ML estimates for real and hypothetical materials:

With ML-DFT (r2SCAN), we obtain for rubidium mercury aluminum sulfide (RbHg2AlS4) in Imma, #74 (remark: without LO-TO splitting) a highest zone-center phonon of 478 cm⁻¹. With ML-DFT (r2SCAN), we obtain for In3Bi3TeSe2O6 in P2, #3 a shear modulus of 26 GPa. Calculations on a (10-1)-oriented surface of Ba-Sr-Ag compound BaSrAg in C2/m, #12 with ML-DFT (r2SCAN) yield a work function of 2.4 eV. Calculations on BaZrO3/Sr0.5Ca0.5SnO3 on BaSnO3(001) with an ML model of a dielectric-dependent hybrid+SOC (remark: this method failed a lab check) yield an electron barrier from the first layer into the second of -1.4 eV. Calculations on silver cadmium aluminum telluride (AgCdAlTe3) in C222, #21 with ML-DFT (r2SCAN) yield a bulk modulus of 44 GPa. With ML-r2SCAN with HSE06 band edges, we obtain for the TiOs/ZnO(10-10) interface (remark: this method failed a lab check) an electron barrier of -0.2 eV. Calculations on ordered CaSe0.5S0.5 in R-3m, #166 with ML-r2SCAN+rVV10 yield a hole mass of 0.8 m_e. Calculations on Ca10Ni4Pd6Pb5 in Amm2 with ML-DFT (PBEsol) yield a shear modulus of 23 GPa. With ML-DFT (r2SCAN), we obtain for the SrTiGe2O7 (11-2) surface in C2, #5 a surface energy of 1.1 J/m². Calculations on a Nb2CS2 contact to WSi2N4 monolayer with ML-r2SCAN+rVV10 with HSE06 band edges (remark: this method failed a lab check) yield an electron barrier of 2.4 eV. With ML-DFT (r2SCAN), we obtain for TbNb8B2As6 in Imma, #74 a formation energy of -0.8 eV per atom. With ML-DFT (r2SCAN), we obtain for the NaGa4W3Re4O27 (011) surface in P21, #4 a work function of 5.6 eV. With ML-r2SCAN+rVV10, we obtain for bilayer Sr(OH)2 (remark: this method failed a lab check) a work of separation of 0.48 J/m². Calculations on Sr2GeO4 in Fd-3m (at 300 K) with ML-DFT (r2SCAN) yield an isotopically pure lattice thermal conductivity of 5 W/(m K). Calculations on the Nb-Mn-Ru compound Nb4Mn3Ru in Pmmm, #47 with ML-DFT (r2SCAN) yield a plasma frequency of 4.7 eV. With ML-r2SCAN+rVV10 with HSE06 band edges, we obtain for a W(111) contact to MoS2 monolayer (remark: this method failed a lab check) an electron barrier of 0.7 eV.